Predictions of a model fitted to DFT for materials that may not exist (not calculations).

[ML-r2SCAN+rVV10] amorphous hafnium tantalum bismuth oxide (Hf0.6Ta0.3Bi0.1O2.1) (remark: a learned potential made the glass): volumetric mass density = 8.93 g/cc
[ML-DFT (r2SCAN)] Cs2Ti6O6Bi3 (space group P-3): predicted electronic band gap = 0.00 eV
[ML-r2SCAN+rVV10] bilayer VCl2 (remark: this method failed a lab check): energy per unit area required to separate the layers = 0.203 J/m²
[ML-DFT (r2SCAN)] Pd3HfO8 (space group P3_221): Tr(κL)/3 of the isotopically pure material at 300 K (BTE, r2SCAN functional) = 12.9 W/(m K)
[ML-r2SCAN+U and HSE06] KMnF3 (space group C2/m): low-frequency dielectric constant = 9.4
[ML-DFT (r2SCAN)] Mg4P2O (space group I4/mmm): predicted electronic band gap = 2.00 eV
[ML-DFT (r2SCAN)] Pt3Ga2Ge3 (space group Cmcm), (114) surface: surface energy γ = 0.88 J/m²
[ML-DFT (r2SCAN)] BiTePdRh (space group Pmmm): plasma frequency ωp = 5.11 eV
[ML-r2SCAN+rVV10 with HSE06 band edges] monolayer PdS2 on NbC(100) (remark: this method failed a lab check): barrier height ΦBn = 0.56 eV
[ML-r2SCAN+rVV10] orthorhombic LaRh(111) on cubic CoGa(110) (remark: this method failed a lab check): work per unit area to separate the interface into two free surfaces = 2.63 J/m²
[ML-r2SCAN with HSE06's shift] amorphous barium silicon titanium boron oxide (Ba0.61Si0.25Ti0.07B0.07O1.355) (remark: a learned potential made the glass; this method failed a lab check): predicted Tauc bandgap Eg = 4.88 eV
[ML-r2SCAN+U] ZnCrO5As (space group Pnma): predicted electronic band gap = 2.25 eV